Estimates, from a fitted model

Assume the ML-estimated bandgap of Si0.92Ir0.08O2 is 4.3 electronvolts.
Assume the ML-estimated bandgap of PdPb3O8 is 1.5 electronvolts.